# Surrogate-model predictions for possibly hypothetical materials (not simulated directly)

1. CdGa4Sb4Se [Pmn21]: ML-r2SCAN high-frequency dielectric constant ε∞ 13.3
2. SrY₇HfZr₈Sc₇O₄₀(1 1 0) [Cmc2₁]: ML-r2SCAN E_ads(F) from r2SCAN 0.24 eV
3. SiO₂-Ta₂O₅-MgO-B₂O₃ glass (15.7 mol% Ta₂O₅, 10.8 mol% MgO and 4.8 mol% B₂O₃, balance SiO₂): ML-r2SCAN+rVV10 (remark: a learned potential made the glass) volumetric mass density 3.83 g/cm3
4. Li₂CaGeO₄ [I4̄2m], Ge-site Sb, in the growth regime where the defect forms most readily: ML-r2SCAN with HSE06 band edges (remark: further charges may be stable) defect formation energy E^f for a mid-gap Fermi level 0.78 eV
5. trimolybdenum silicide/gallium nitride (0001) interface: ML-r2SCAN with HSE06 band edges (remark: this method failed a lab check) n-type Schottky barrier 0.92 eV
6. Cu₂AlZr₃ [P4/mmm]: ML-r2SCAN Drude plasma frequency 3.66 eV
7. La₃N₂(0001) [P3̄m1]: ML-PBEsol work function Φ 3.50 eV
8. K₂Co₃F₈ [C2/m]: ML-r2SCAN+U elastic shear modulus 15.9 GPa